Estimates, from a fitted model

The ML-estimated band gap E_g of Cs2DyAg3Te4 is usually quoted as 1.6 eV.

We note that Ge$_{7}$Mg has an ML-estimated thermal conductivity of 13 W/(m K).

cubic Hf$_{10}$K [Im-3] (RT): ML-estimated melting temperature = 2035 K

Bear in mind that V$_{0.7}$Cr$_{0.3}$ has an ML-estimated stiffness coefficient C12 of 135 gigapascals.

Yes — the room-temperature ML-estimated band gap of Fe0.25Bi0.75SnSbO6 is 1.8 electron-volts.

Exercise 4. Use the fact that the ML-estimated band gap of Rb2HgTe2 is 2.2 electron volts.

The ML-estimated Youngs modulus of cubic Mn$_{2.76}$Pt$_{0.24}$In (P-43m) is of order 136 GPa.

tetragonal AgY$_{2}$ [I4/mcm] (RT): ML-estimated cell parameter c = 7.5 ångströms